* LaCuCdP2 in P3m1, No. 156: ML-r²SCAN (remark: without LO-TO splitting) highest-frequency Γ mode without LO–TO splitting 294 cm-1
* GdYO2Se in P21/m, No. 11: ML-r²SCAN (remark: without LO-TO splitting) highest-frequency Γ mode without LO–TO splitting 544 cm-1
* BaSrS2 in P63/mmc: ML-r²SCAN (remark: without LO-TO splitting) highest-frequency Γ mode without LO–TO splitting 257 cm-1
* NaZn2AlTe4 in Ibam, No. 72: ML-r²SCAN+rVV10 (remark: without LO-TO splitting) highest-frequency Γ mode without LO–TO splitting 328 cm-1
* Al2BAs in I-42d: ML-r²SCAN (remark: without LO-TO splitting) highest-frequency Γ mode without LO–TO splitting 724 cm-1
* NaGd4AlAs2O12 in P-1, No. 2: ML-r²SCANh (remark: without LO-TO splitting) highest-frequency Γ mode without LO–TO splitting 794 cm-1
* PdS2 in P1, No. 1: ML-r²SCAN+rVV10 (remark: without LO-TO splitting) highest-frequency Γ mode without LO–TO splitting 480 cm-1
* KLiThSe3 in Cmcm: ML-r²SCAN+rVV10 (remark: without LO-TO splitting) highest-frequency Γ mode without LO–TO splitting 352 cm-1
* Ge3Bi in Fm-3m, No. 225: ML-r²SCAN (remark: without LO-TO splitting) highest-frequency Γ mode without LO–TO splitting 164 cm-1
* HfTiAg4Ge2O10 in Pna21, No. 33: ML-r²SCAN+rVV10 (remark: without LO-TO splitting) highest-frequency Γ mode without LO–TO splitting 869 cm-1
* Rb3Sr2WReGeO12 in P-1, No. 2: ML-r²SCAN0 (remark: without LO-TO splitting) highest-frequency Γ mode without LO–TO splitting 966 cm-1
* LaPaO4 in R-3m, No. 166: ML-r²SCAN+rVV10 (remark: without LO-TO splitting) highest-frequency Γ mode without LO–TO splitting 597 cm-1
* Ba2MnMoO6 in I4/m, No. 87: ML-r²SCAN+U (remark: without LO-TO splitting) highest-frequency Γ mode without LO–TO splitting 762 cm-1
* MnFe15 in Pm-3m: ML-r²SCAN (remark: without LO-TO splitting) highest-frequency Γ mode without LO–TO splitting 301 cm-1
* LiBePS4 in I-4, No. 82: ML-r²SCAN (remark: without LO-TO splitting) highest-frequency Γ mode without LO–TO splitting 602 cm-1
* Bi2BeTiO6 in R3, No. 146: ML-r²SCAN (remark: without LO-TO splitting) highest-frequency Γ mode without LO–TO splitting 798 cm-1
* Ra3Fe2TeO9 in P63mc: ML-r²SCAN+U (remark: without LO-TO splitting) highest-frequency Γ mode without LO–TO splitting 729 cm-1
* NaCaO2 in C2/m, No. 12: ML-r²SCAN (remark: without LO-TO splitting) highest-frequency Γ mode without LO–TO splitting 701 cm-1
* Nb16Cu23Ag2Rh23 in P4/mmm, No. 123: ML-r²SCAN (remark: without LO-TO splitting) highest-frequency Γ mode without LO–TO splitting 273 cm-1
* IrFe3F9 in P6322, No. 182: ML-r²SCANh (remark: without LO-TO splitting) highest-frequency Γ mode without LO–TO splitting 576 cm-1
* YRe2F6 in C2/m, No. 12: ML-r²SCAN (remark: without LO-TO splitting) highest-frequency Γ mode without LO–TO splitting 557 cm-1
* Cd3In3Co6CuSe17 in Fd-3m: ML-r²SCAN (remark: without LO-TO splitting) highest-frequency Γ mode without LO–TO splitting 275 cm-1
* LiPbV3O9 in P-1, No. 2: ML-r²SCANh (remark: without LO-TO splitting) highest-frequency Γ mode without LO–TO splitting 1000 cm-1
* Ti2GaN in P4/mmm, No. 123: ML-r²SCAN (remark: without LO-TO splitting) highest-frequency Γ mode without LO–TO splitting 589 cm-1